Learned estimates of DFT results for possibly hypothetical materials.

[ML-DFT (r2SCAN)] Nb3Ti on amorphous HfSiO4 (remark: a learned potential made the glass): unrelaxed W_sep = 2.45 J/m2
[ML-r2SCAN and r2SCAN+rVV10] Ba2Sr2Sb2S in I4/mmm, #139: ion-clamped dielectric constant = 8.0